bilayer YAgP₂Se₆; ML-r²SCAN+rVV10 (remark: this method failed a lab check); work of adhesion (W_ad): 0.249 J/m²
bilayer MoZnTeO₆; ML-r²SCAN+rVV10 (remark: this method failed a lab check); work of adhesion (W_ad): 0.539 J/m²
bilayer Bi2S2O; ML-r²SCAN+rVV10 (remark: this method failed a lab check); work of adhesion (W_ad): 0.351 J/m²
bilayer BiSbTe₃; ML-r²SCAN+rVV10 (remark: this method failed a lab check); work of adhesion (W_ad): 0.308 J/m²